| crystal | symmetry | theory | theoretical maximum power conversion efficiency of a 0.5 μm thick solar cell from direct absorption [%] |
|---|---|---|---|
| Br4CsLiMn | P21/m | ML-r2SCAN+U+rVV10 shifted to the HSE06 gap | 0 |
| AgAlAs4Si2 | I-4 | ML-r2SCAN+rVV10 shifted to the HSE06 gap | 20 |
| As2Cl4H18PdSi6 | P-1 | ML-r2SCAN+rVV10 shifted to the HSE06 gap | 1 |
| Cs10O12OsPu | P4/mbm | ML-r2SCAN+U shifted to the HSE06 gap | 12 |
| Cl6K2PtSn | C2/m | ML-r2SCAN+rVV10 shifted to the HSE06 gap | 5 |
| AgCsI6Sc | C2 | ML-r2SCAN+rVV10 shifted to the HSE06 gap | 24 |
| CdLa2Se4 | Fd-3m | ML-r2SCAN shifted to the HSE06 gap | 21 |
| F2GeO6Se2 | P21/c | ML-r2SCAN+rVV10 shifted to the HSE06 gap | 0 |